Task: estimate the ML-r2SCAN+rVV10 with HSE06 band edges result for hexagonal Sr (10-10) on rhombohedral CuInO2 (01-12) (remark: this method failed a lab check).
Answer: electron barrier 0.0 eV

Task: estimate the ML-r2SCAN+rVV10 with HSE06 band edges result for hexagonal TiB2 (0001) on sillenite Bi12GeO20 (100) (remark: this method failed a lab check).
Answer: electron barrier 0.9 eV